compound	space group	case	method	E_surf [J m⁻²]
rhombohedral BaB2O4(0001) slab	R-3, #148	-	ML-r2SCAN+rVV10	0.4
tetragonal Cr2Cu2As3O(112) slab	P4/nmm, #129	-	ML-r²SCAN	0.7
Zr2Al2SiAg	I4/m	(110) surface	ML-r²SCAN	1.6
SiAlRu2	Fm-3m	(110) surface	ML-r2SCAN+rVV10	2.5
rhombohedral Sc5Zn15Cd12Ag4(01-12) slab	R3m, #160	-	ML-r²SCAN	1.0
Au3AlTe4	I-42m	(211) surface	ML-r2SCAN+rVV10	0.4
tetragonal ThFeGaH(101) slab	P4/nmm, #129	-	ML-PBEsol	1.5
rhombohedral Fe4Ni5Al10(11-23) slab	R-3m, #166	-	ML-r²SCAN	2.0
rhombohedral Ir3O8(10-10) slab	R-3, #148	-	ML-r²SCAN	1.3
orthorhombic IrPtN2O4F12(151) slab	Cmmm, #65	-	ML-r²SCAN	0.1
monoclinic Sr2LaSi2N2(014) slab	P21/m, #11	-	ML-r²SCAN	0.8
tetragonal ZrVRu2(211) slab	P4/mmm, #123	-	ML-r²SCAN	2.3
Li3VO4	Imma	(101) surface	ML-r²SCAN	0.6
TiSbH	P-6m2	(10-11) surface	ML-r²SCAN	1.0
SrCu7MnIn7O16	C2/m	(120) surface	ML-r²SCAN	0.8
monoclinic Ca44Ag14BiO11(10-1) slab	C2/m, #12	-	ML-r²SCAN	0.6